Estimated by a model fitted to DFT

4H-SiC, Ag_C-P_C complex
functional: ML-predicted HSE06
energy lowering upon pairing, Ag_C(0) + P_C(+1) → Ag_C–P_C(+1): 0.22 eV